Rough figures, taken from calculations and perturbed at random

Compound; Symmetry; Case; Theory; Remark; Result
SnO; P4/nmm; Si migration by the interstitial mechanism, tetragonal, charge 0; approximate HSE06 hybrid DFT; "In r2SCAN a form with the displaced host atom further from the guest, or the host further rearranged, lies up to 0.2 eV below the lowest compact form; In r2SCAN, at the lowest form, the triplet lies only +0.07 eV from the closed shell before it relaxes, and no path was calculated in it"; migration barrier (within the (0 0 1) plane) 1.88 eV
monoclinic zirconium(IV) oxide; -; Al–Ta defect pair (Al_Zr–Ta_Zr); approximate HSE06 hybrid DFT; -; transition level above valence band (0/-1) 5.07 eV
orthorhombic disilicon dinitride oxide; -; interstitial Ru diffusion, +1 charge state, unpaired electrons: 3; approximate r2SCAN meta-GGA; -; migration barrier (along [0 0 1]) 0.64 eV
α-quartz silicon(IV) oxide; #154; C–F defect pair (C_Si–F_i); approximate HSE06 hybrid DFT; "C_Si–F_i(0) can rearrange into a lower defect; C_Si–F_i can rearrange into a lower defect"; transition level above valence band (0/-2) 5.92 eV
InGaZnO4; P2/m; Al on Ga's site next to a vacancy of Zn, an ordered alloy; approximate HSE06 hybrid DFT; "the host may rearrange around Al_Ga–v_Zn(+1); a lower state of Al_Ga–v_Zn(+1) may be missing; Al_Ga–v_Zn can rearrange into a lower defect"; transition level above valence band (+1/-2) 1.34 eV
zincite (zinc monoxide); -; Ga–In defect pair (Ga_Zn–In_Zn); approximate HSE06 hybrid DFT; -; binding energy (positive if they attract) (Ga_Zn(+1) + In_Zn(+1) → Ga_Zn–In_Zn(+2)) -0.45 eV
monoclinic hafnium(IV) oxide; -; migration of the S_O–Vac_O pair, neutral; approximate r2SCAN meta-GGA; -; migration barrier (within the (1 0 0) plane) 3.18 eV
4H-carborundum; #186; P dopant on a Si site neighboring a vanadium dopant on a Si site; approximate HSE06 hybrid DFT; -; binding energy (positive if they attract) (Fermi level at the valence band's top) -0.28 eV
ordered Hf0.5Zr0.5O2; #7; N–Sc defect pair (N_O–Sc_Hf), chemically ordered alloy; approximate HSE06 hybrid DFT; the host may rearrange around N_O–Sc_Hf(+4); transition level above valence band (+4/+3) 0.83 eV
diamond (carbon); -; As–As defect pair (As_C–As_C); approximate HSE06 hybrid DFT; -; binding energy (positive if they attract) (As_C(+1) + As_C(+1) → As_C–As_C(+2)) -3.34 eV
wurtzite gallium mononitride; -; Si–vacancy defect pair (Si_Ga–Vac_Ga); approximate HSE06 hybrid DFT; -; binding energy (positive if they attract) (Si_Ga(+1) + v_Ga(-1) → Si_Ga–v_Ga(0)) 0.88 eV
garnet Y3Al5O12; -; interstitial Zr diffusion, +4 charge state; approximate r2SCAN meta-GGA; In r2SCAN a form with the displaced host atom further from the guest, or the host further rearranged, lies up to 0.2 eV below the lowest compact form; migration barrier (in all three dimensions) 2.03 eV